## RbCaF₃(100) [Pm3̄m] on PbCl₂(101) [Pnma]
ML-r²SCAN+rVV10 results
remark: this method failed a lab check
work of separation per unit area: 0.46 J/m^2

## trigonal Cu₂PdMg₃ in #164, (112̄0) facet
ML-DFT (r2SCAN) results
surface energy γ: 1.10 J/m^2